| compound | symmetry | method | free-carrier plasma energy without interband screening [eV] |
|---|---|---|---|
| YCo5Sn2 | Immm | ML-r²SCAN | 3.1 |
| MgCr2Rh3 | P4/mmm | ML-r²SCAN | 3.8 |
| La4TaSiO | Cmcm | ML-r²SCAN | 2.5 |
| WHf4 | I4/m | ML-r²SCAN | 4.0 |
| Mg3Pd2Zn4 | C2/m | ML-r²SCAN | 6.4 |
| ScZnGaSi | Pmmm | ML-r²SCAN | 6.9 |
| Sr2CaHf3 | Cmmm | ML-r²SCAN | 2.4 |
| ScTaN | Pmmn | ML-r²SCAN | 4.2 |